These calculated values have been blurred a little, so none is exact.

The approximate hybrid DFT (HSE06) value of the migration energy barrier Em parallel to the (1 0 0) plane for Si hopping between interstitial positions in HfO₂ (P2₁/c, monoclinic, net charge +4) is about 2.78 eV.
Note that the approximate r2SCAN+rVV10 ideal work of separation for the TiGa₃(112)/tetragonal MoO₂(100) interface is about 1.59 J m⁻².
For the migration barrier for 3D diffusion of Br hopping between interstitial positions in ZnTe (F-43m, zinc-blende, singly positive) (remark: The final single points moved r2SCAN's barrier by -0.15 eV, so it depends on the k-points, or on which electronic state a run finds), approximate hybrid DFT (HSE06) yields about 0.11 eV.
We report the approximate r2SCAN+rVV10 with HSE06 band edges valence-band offset (ZnPS₃ minus TiNBr) for a TiNBr/ZnPS₃ van der Waals heterostructure (remark: this method failed a lab check: barrier for holes) as -0.25 eV.
Here the binding energy Eb for F_N (q = 0) + F_N (q = +2) → (F_N–F_N) (q = +2) (> 0 is attractive) for the F_N–F_N center in wurtzite GaN (P6₃mc) is given by approximate DFT (r2SCAN) as about 0.97 eV.
If you need the binding energy Eb for neutral pair from neutral constituents (> 0 is attractive) for the Mo_W–N_S center in 2H-WS₂, approximate hybrid DFT (HSE06) gives about -0.3 eV.
The predicted interface segregation energy with respect to a bulk-like site in Si₀.₅Ge₀.₅ for substitutional Mg on Ge or Si sites at the Si₀.₅Ge₀.₅/Ge(001) interface (1.55 x 10^14 cm^-2) (remark: the alloy is an ordered stand-in), using approximate hybrid DFT (HSE06), is about -0.40 eV.
